{"compound": "SnCrF5", "space_group": "C2/c", "method": "ML-r2SCAN+U and HSE06", "static dielectric constant": 15}
{"compound": "amorphous tin germanium zirconium oxide (Ge/(Sn+Ge+Zr) = 0.29, Zr/(Sn+Ge+Zr) = 0.06)", "method": "ML-r2SCAN+rVV10", "remark": "a learned potential made the glass", "density [g/cm³]": 5.9}